Values estimated by a neural network for materials that may not exist (not calculations).

Within ML-r2SCAN+rVV10, Al5SbTe2(312) (I-42m) (from the bulk band edges) is found to have an EA of 3.73 eV.

Within ML-hybrid DFT (HSE06), a (100) slab of KBr (potassium bromide) (Fm-3m) (from the bulk band edges) is found to have an EA of 1.04 eV.

LaCoTiO6(11-22) (P312) (from the bulk band edges) was studied in ML-hybrid DFT (HSE06), where its EA equals 5.31 eV.

Within ML-hybrid DFT (HSE06), the (02-21) surface of Sc3Mn2Sb3O14 (R-3m) (from the bulk band edges) is found to have an EA of 3.10 eV.

Sn2SiS4(100) (P21/c) (from the bulk band edges) was studied in ML-hybrid DFT (HSE06), where its EA equals 3.21 eV.

Tl4Ta2S11(110) (P-1) (from the bulk band edges) was studied in ML-hybrid DFT (HSE06), where its EA equals 3.28 eV.

Within ML-DFT (r2SCAN), B4N3P(100) (P-43m) (from the bulk band edges) is found to have an EA of 3.21 eV.

Sn2CoWO6(10-1) (C2/m) (from the bulk band edges) was studied in ML-hybrid DFT (HSE06), where its EA equals 3.75 eV.

Within ML-hybrid DFT (HSE06), K4TeH4PdAu(101) (P42/mnm) (from the bulk band edges) is found to have an EA of 1.79 eV.

Within ML-DFT (r2SCAN), BiHf16Ti5O44(001) (P1) (from the bulk band edges) is found to have an EA of 5.24 eV.

Within ML-DFT (r2SCAN), Mg2CaIrO6(100) (Fm-3m) (from the bulk band edges) is found to have an EA of 5.05 eV.

Within ML-DFT (r2SCAN), CoP2S4(001) (Pnma) (from the bulk band edges) is found to have an EA of 4.83 eV.

AgMnSnO4(011) (Imma) (from the bulk band edges) was studied in ML-DFT (r2SCAN), where its EA equals 4.53 eV.

Within ML-hybrid DFT (HSE06), Mn4Nb3Sn5F24(001) (P1) (from the bulk band edges) is found to have an EA of 3.11 eV.

Within ML-hybrid DFT (HSE06), Cu2Ca7O9(12-2) (P-1) (from the bulk band edges) is found to have an EA of 1.61 eV.

Within ML-hybrid DFT (HSE06), Cd2ZnS3(33-1) (Cc) (from the bulk band edges) is found to have an EA of 4.30 eV.

PbYVO5(001) (C2/m) (from the bulk band edges) was studied in ML-hybrid DFT (HSE06), where its EA equals 3.39 eV.

Within ML-r2SCAN+U, Ca6Co3ScO12(100) (C2) (from the bulk band edges) is found to have an EA of 2.49 eV.

TiZrO4(010) (P-1) (from the bulk band edges) was studied in ML-hybrid DFT (HSE06), where its EA equals 3.79 eV.

Ag2MgGeTe4(001) (I-42m) (from the bulk band edges) was studied in ML-r2SCAN+rVV10, where its EA equals 4.55 eV.

Within ML-DFT (r2SCAN), Y8MnSc7O24(101) (P-1) (from the bulk band edges) is found to have an EA of 3.49 eV.

Ba3Ge2N4(010) (C2/c) (from the bulk band edges) was studied in ML-r2SCAN+rVV10, where its EA equals 1.11 eV.

MgRh2O4(210) (P4122) (from the bulk band edges) was studied in ML-DFT (r2SCAN), where its EA equals 3.48 eV.

Within ML-hybrid DFT (HSE06), HgCd3S4(111) (Pmn21) (from the bulk band edges) is found to have an EA of 4.82 eV.

β-erbium disilicate(20-1) (from the bulk band edges) was studied in ML-DFT (r2SCAN) (remark: 4f levels left out), where its EA equals 1.57 eV.

Within ML-hybrid DFT (HSE06), the (11-20) surface of InBS3 (P61) (from the bulk band edges) is found to have an EA of 3.80 eV.

NaZn(SeO4)F(111) (C2/c) (from the bulk band edges) was studied in ML-DFT (r2SCAN), where its EA equals 3.84 eV.

LiAgTe(110) (F-43m) (from the bulk band edges) was studied in ML-DFT (r2SCAN), where its EA equals 3.58 eV.

Within ML-r2SCAN+U, Fe2AgPtO5(01-12) (R-3) (from the bulk band edges) is found to have an EA of 4.60 eV.

C4H6N2O4(100) (P-1) (from the bulk band edges) was studied in ML-hybrid DFT (HSE06), where its EA equals 2.33 eV.

CuZnF4(100) (P21/c) (from the bulk band edges) was studied in ML-r2SCAN+U, where its EA equals 5.61 eV.

A (010) slab of AgAlS2 (silver aluminium sulfide) (Pna21) (from the bulk band edges) was studied in ML-hybrid DFT (HSE06), where its EA equals 3.63 eV.